# ML estimates for materials that may not exist

* PbZr0.25Ge0.75O3/LaGa0.5Sc0.5O3 on KNbO3(001): an ML model of a dielectric-dependent hybrid + spin-orbit coupling (remark: this method failed a lab check) conduction-band edge of LaGa0.5Sc0.5O3 above that of PbZr0.25Ge0.75O3 2.74 eV
* P4/mmm Sr2Nb5O9(001) on Fm-3m BaSe(100): ML-r²SCAN+rVV10 (remark: this method failed a lab check) work of separation W_sep 0.78 J/m²
* CdHfF6 in Fm-3m, (100) surface: ML-DFT-r2SCAN ionization potential (IP) 9.90 eV
* SiGeBi2Te2Se3 in R3m, #160, Te_i defect: ML-DFT-HSE06 (remark: further charges may be stable) charge-state transition level (0/−) referenced to the VBM 0.49 eV
* NbIrBa2O6 in P6_3mc, #186, La_Ba defect: an ML model of the study of a defect (r²SCAN, against HSE06's band edges, with one trapped carrier's self-interaction removed) (remark: further charges may be stable) defect formation energy for a midgap Fermi level, minimized over the allowed atomic chemical potentials 1.01 eV
* Fm-3m NaF(100) on Pa-3 MgTe2(100): ML-r²SCAN+rVV10 with HSE06 band edges valence-band edge of NaF above that of MgTe2 -3.49 eV
* Be4NiHf in P-6m2, #187: ML-r²SCAN, quasi-harmonic to first order r2SCAN-calculated average linear thermal expansivity at T = 300 K 9.1 ppm/K
* Al3Ta2TiHf in P-6m2, #187: ML-r²SCAN, quasi-harmonic to first order r2SCAN-calculated average linear thermal expansivity at T = 300 K 7.3 ppm/K